Surrogate-model predictions

We ran ML-estimated HSE on Al on Ga's site next to C on P's site in zinc-blende GaP (space group F-43m) and found that its Eb for neutral defects (positive = bound) is 0.05 eV.
When Ag on Hf's site next to interstitial Be in monoclinic HfO2 (space group P21/c) is calculated with ML-estimated HSE (remark: shallow levels aren't counted), the (0/1−) CTL below the CBM is 4.26 eV.
We ran estimated HSE on vacancy-mediated Ta diffusion on the Si sublattice in carborundum (space group P63mc, hexagonal) (4H, -1 charge state) and found that its migration barrier is 4.64 eV.
When the (K_i + Li_i) complex in alpha-quartz silicon dioxide (space group P3221, trigonal) is calculated with surrogate HSE, the Eb for (K_i-Li_i)^2+ from K_i^1+ + Li_i^1+ (positive = bound) is -1.02 eV.
We ran ML-HSE on interstitial F next to interstitial Ni in diamond-cubic Ge (space group Fd-3m) and found that its Eb for neutral defects (positive = bound) is 0.27 eV.
We ran estimated HSE on N on O's site next to Sc on Al's site in rhombohedral LaAlO3 (space group R-3c) (remark: shallow levels aren't counted) and found that its (3+/1+) CTL above the VBM is 1.31 eV.
When the (Se_Si + Li_i) complex in elemental silicon is calculated with ML-estimated HSE, the Eb for (Se_Si-Li_i)^1+ from Se_Si^0 + Li_i^1+ (positive = bound) is 0.49 eV.
We ran ML-estimated HSE on Te on O's site next to interstitial Cr in hexagonal La2O3 (space group P-3m1) and found that its Eb for (Te_O-Cr_i)^1+ from Te_O^0 + Cr_i^1+ (positive = bound) is 0.6 eV.